Surrogate-model predictions

4H-SiC, one Na atom in an interstitial position next to substitutional O on the Si site by surrogate HSE06 (remark: shallow levels aren't counted) → +1/0 transition level relative to the CBM (downward) 0.96 eV
C (Fd-3m), In substituting for C paired with O replacing a C atom by ML-predicted HSE06 (remark: shallow levels aren't counted) → -1/-2 thermodynamic level below the CBM 0.47 eV
monoclinic HfO2 (P21/c), Al on Hf's site next to interstitial vanadium (V, which isn't a vacancy) by estimated HSE06 hybrid DFT (remark: shallow levels aren't counted) → (2+/+) level relative to the valence band maximum 2.91 eV
wurtzite BeO, nearest-neighbour configuration of a vacancy on the O sublattice and one Se atom in place of a host O atom by estimated HSE06 (remark: shallow levels aren't counted) → +2/0 level relative to the VBM 4.16 eV
zinc-blende ZnS, W atom occupying a Zn site paired with a K atom at an interstitial site by estimated HSE06 → charge-neutral pair binding energy 1.21 eV
silicon, interstitial F beside interstitial Cr by estimated HSE06 → complex binding energy with E_F at the conduction band's bottom 1.05 eV
GaP, interstitial vanadium diffusion, doubly positive by ML-HSE06 → migration barrier 1.5 eV
GeO2, diffusing H interstitials with charge -1, rutile by ML-r2SCAN → migration barrier 0.8 eV
wurtzite GaN (P63mc), one F atom in an interstitial position immediately neighbouring Se occupying one N site by ML-HSE06 (remark: shallow levels aren't counted) → +2/0 charge-state transition energy above the VBM 0.23 eV
rutile TiO2, one Sn atom in place of a host Ti atom adjacent to the Li_Ti substitutional defect by ML-estimated HSE06 → neutral-state association energy 0.03 eV
Si3N4 (P63/m), interstitial Sb atoms carrying total charge -1, β-phase by ML-predicted r2SCAN → hopping barrier for long-range diffusion 0.34 eV
SiO2 (P3221), migration of interstitial bismuth, α-quartz, charge +3 by surrogate r2SCAN → long-range migration barrier 0.7 eV
rock-salt MgO, Be on the Mg sublattice paired with the Ti_Mg substitutional defect at nearest-neighbour distance by surrogate HSE06 → equilibrium binding energy at the valence band's top 0.01 eV
monoclinic ZrO2, single Mo atom replacing Zr with S on the O sublattice as its nearest neighbour by ML-predicted HSE06 → energy gain upon Mo_Zr(+1) + S_O(0) → Mo_Zr–S_O(+1) 0.33 eV
Si2N2O (Cmc21), Na_Si-O_N pair by estimated HSE06 (remark: shallow levels aren't counted) → ε(0/-1) − E_V 1.85 eV
zinc-blende ZnSe, single I atom replacing Se and S substituting for Se on neighbouring sites by ML-predicted HSE06 → energy gain upon I_Se(+1) + S_Se(0) → I_Se–S_Se(+1) 0.05 eV
bulk 2H-WS2, In-on-W substitution directly beside Sn at a site normally held by W by ML-estimated HSE06 → defect-pair binding energy for In_W(-2) + Sn_W(-1) → In_W–Sn_W(-3) -0.78 eV
hexagonal La2O3, P_O-Y_La pair by ML-predicted HSE06 (remark: shallow levels aren't counted) → +5/+3 level, VBM-referenced 2.18 eV
crystalline InGaZnO4, with Ga and Zn ordered in rows, one H atom in an interstitial position and one Zr atom in place of a host In atom on neighbouring sites by ML-predicted HSE06 → binding energy for Zr_In(+1) + H_i(+1) → Zr_In–H_i(+2) -0.15 eV
2H-MoS2 (P63/mmc), potassium interstitial beside a C_S substitution by ML-HSE06 → equilibrium binding energy at the valence band's top 0.36 eV
beta-Ga2O3, manganese replacing a gallium atom next to interstitial manganese by estimated HSE06 (remark: shallow levels aren't counted) → transition level above valence band (+3/+2) 1.09 eV
wurtzite AlN (P63mc), interstitial Ni next to interstitial vanadium (V, which isn't a vacancy) by ML-predicted HSE06 (remark: shallow levels aren't counted) → (0/-1) charge transition level above the VBM 5.14 eV
bixbyite In2O3, S on O's site next to interstitial O by estimated HSE06 → binding energy (positive if they attract) (Fermi level at the host's own trapped hole's level) 0.35 eV
α-Al2O3, Fe occupying one Al site adjacent to a single Si atom replacing O by estimated HSE06 (remark: shallow levels aren't counted) → +6/+5 level below the conduction band minimum 7.4 eV
ZnTe (F-43m), Mn interstitial [+1], zinc-blende by ML-HSE06 → migration enthalpy 0.64 eV